{"compound": "melt-quenched amorphous Bi0.09Ge0.05Si0.09Te0.77", "method": "ML-r2SCAN+rVV10", "remark": "a learned potential made the glass", "formation energy [eV/atom]": 0.04}